Surrogate-model predictions

Task: estimate the estimated r2SCAN+rVV10 result for potassium(110) on a molybdenum disilicide (001) substrate (remark: this method has passed no lab check, and failed one on pairs that react).
Answer: work of separation 1.05 J/m²

Q: What does estimated r2SCAN+rVV10 give for C15 ScNi2(111) with a hexagonal BaAg5(0001) overlayer?
A: The work of separation is 2.72 J/m².

Task: estimate the estimated r2SCAN+rVV10 result for tetragonal strontium tungstate (101) with a tetragonal SrGa4(103) overlayer (remark: this method failed a lab check: work of separation).
Answer: work of separation 0.63 J/m²

Q: What does estimated r2SCAN+rVV10 give for Fm-3m Ir(100) on Cmcm CaTi2O4(001)?
A: The work of separation is 2.76 J/m².